# Machine-learning estimates for real and hypothetical materials (not simulated directly)

NiTe$_{2}$(0001)/CdTe(110) interface by ML-r2SCAN+rVV10 with HSE06 band edges (remark: this method failed a lab check) → electron barrier 0.50 eV